Values estimated by a neural network

We ran ML-r²SCAN+rVV10 on CsTl2VSe4 (space group I-42m) and found that its effective hole mass is 0.96 mₑ.
We ran ML-HSE06 on BaSr3Ag8Se6S2 (space group R-3) and found that its predicted band gap is 1.67 eV.
We ran ML-r²SCAN on Cs4Ca3F10 (space group I4/mmm) and found that its effective mass of electrons is 0.52 mₑ.
When the (010) surface of TiVB4 (space group Immm) is calculated with ML-r²SCAN, the vacuum work function is 4.30 eV.
We ran an ML model of a learned potential on glassy Si–Sb–Se (25 at.% Si, 19 at.% Sb and 56 at.% Se) and found that its density ρ is 3.81 g/cm3.
When trigonal SiO2(10-10) covered by hexagonal BaAg5(11-21) is calculated with ML-r²SCAN+rVV10 (remark: this method failed a lab check), the work of separation (WoS) is 2.10 J/m2.
We ran ML-r²SCAN on ordered Ga0.5In0.5 (space group I4_1/amd) and found that its formation energy per atom is 0.11 eV/atom.
We ran ML-r²SCAN on Li2O (space group P6_3/mmc) and found that its optical permittivity ε_opt is 2.85.
When amorphous Ge36Al29Se35 is calculated with ML-r²SCAN with HSE06's shift (remark: a learned potential made the glass; this method failed a lab check), the predicted Tauc gap is 1.34 eV.
We ran ML-r²SCAN on Ba4Ni2Sn8RhAu (space group Amm2) and found that its compression modulus is 54 GPa.
When the (210) face of Ce2SeBr6 (space group I4/m) is calculated with ML-r²SCAN, the ionisation energy is 7.02 eV.
When Y5Ca4Cu (space group P4/mmm) is calculated with ML-r²SCAN, the shear modulus of elasticity is 17.8 GPa.